Estimates, from a fitted model

For each compound: ML-estimated longitudinal velocity [km/s]; ML-estimated Debye temperature Θ_D [K]
Pd2Sb2ZnZr: 4.38 250
MoC: 8.7 756
Nb0.2Si2V0.8: 8.6 746
Zr3Fe2GeC3: 6.5 486
Mg2Si0.39Ge0.048Sn0.552P0.01: 5.8 419
ZnIn2O4: 6.0 431